Estimated by a model fitted to DFT

rhenium(0001) deposited on terbium monotelluride (100)
functional: estimated r²SCAN+rVV10
work of separation: 2.17 J/m²

ruthenium(0001) deposited on silver gallium selenide (101)
functional: estimated r²SCAN+rVV10
remark: this method failed a lab check: work of separation
work of separation: 2.03 J/m²

I41/amd MoB(001) on P63/mmc AuSn(10-10)
functional: estimated r²SCAN+rVV10
work of separation: 1.76 J/m²

hafnium(0001) on top of anti-CdI2-structured tantalum hemicarbide (011̄2)
functional: estimated r²SCAN+rVV10
remark: this method has passed no lab check, and failed one on pairs that react
work of separation: 4.01 J/m²

dinickel silicide (100) deposited on beryllium telluride (100)
functional: estimated r²SCAN+rVV10
remark: this method failed a lab check: work of separation
work of separation: 1.97 J/m²

cobalt monosilicide (111) deposited on Hf₂N₂S(0001)
functional: estimated r²SCAN+rVV10
remark: this method failed a lab check: work of separation
work of separation: 2.98 J/m²

LuRh₂(100) deposited on Nb₃Au(111)
functional: estimated r²SCAN+rVV10
work of separation: 4.52 J/m²

barium(110) on top of Fe2P-structured palladium silicide (0001)
functional: estimated r²SCAN+rVV10
remark: this method has passed no lab check, and failed one on pairs that react
work of separation: 2.02 J/m²